# A fitted model's guesses for real and hypothetical materials

Task: estimate the ML-DFT (r2SCAN) result for non-crystalline Ga0.5Si0.37Sc0.13O1.685 (remark: a learned potential made the glass).
Answer: ΔEf -2.71 eV/atom

Q: What does ML-HSE06 on a learned potential's paths give for sulfur vacancy migration in MnS [Fm-3m] (ion charge: -2, path: the easiest)?
A: The migration energy barrier is 1.52 eV.

Task: estimate the ML-DFT (r2SCAN) result for the La3Pd8Al(11-20) surface [P3m1].
Answer: γ_surf 1.22 J/m2

Q: What does ML-r2SCAN with HSE06 band edges give for RhSn/ZnO(0001) (remark: this method failed a lab check)?
A: The n-type Schottky barrier height is -0.22 eV.

Q: What does ML-r2SCAN+rVV10 give for the BiInS(001) surface [Pnma]?
A: The ionization potential is 5.34 eV.

Q: What does ML-r2SCAN+rVV10 give for a rock-salt InTe(111)/antifluorite Na2O(111) stack (remark: this method failed a lab check)?
A: The ideal work of separation is 0.62 J/m2.

Task: estimate the ML-r2SCAN with HSE06 band edges result for Hf vacancy in CaY2HfSe6 [R3] (in the growth that favours it most) (remark: further charges may be stable).
Answer: defect formation energy with EF halfway between the VBM and CBM 2.06 eV

Q: What does ML-r2SCAN+rVV10 give for HfZrSn4O12 [I-4]?
A: The ΔEf is -2.52 eV/atom.

Q: What does ML-hybrid DFT (HSE06) give for a nitrogen-on-sulfur substitution (N_S) in CdS [Fm-3m] (remark: further charges may be stable)?
A: The (+1/0) CTL above the VBM is 0.58 eV.

Task: estimate the ML-DFT (r2SCAN) result for ZrCrB4 [Cmmm].
Answer: Drude plasma energy ħΩ_p 2.70 eV

Q: What does ML-hybrid DFT (HSE06) give for non-crystalline Ge7Mg20Sb35Se15Te23 (remark: a learned potential made the glass)?
A: The estimated bandgap without tail states is 1.71 eV.

Task: estimate the ML-hybrid DFT (HSE06) result for NaHg2InTe4 [I-4].
Answer: estimated band gap 0.92 eV

Q: What does ML-r2SCAN with HSE06 band edges give for ZrRu/Si(110), with Sb segregated at the interface (remark: this method failed a lab check)?
A: The n-type Schottky barrier height is 0.29 eV.

Task: estimate the ML-r2SCAN with HSE06 band edges result for a scandium self-interstitial (Sc_i) in A-type Sc2O3 (remark: further charges may be stable).
Answer: (+1/0) CTL above the VBM 5.04 eV

Q: What does ML-r2SCAN with HSE06 band edges give for N on Te's site in Sb2Te5 [Pbcn] (remark: further charges may be stable)?
A: The (0/-1) CTL above the VBM is 0.00 eV.

Q: What does an ML model of a dielectric-dependent hybrid + SOC give for the β-In0.5Al0.5GaO3/β-Ga0.5Al1.5O3 interface, (001) orientation, at the in-plane lattice constant of β-Al0.25Ga1.75O3 (remark: this method failed a lab check)?
A: The valence-band offset (β-Al0.5In0.5GaO3 minus β-Al1.5Ga0.5O3) is 0.56 eV.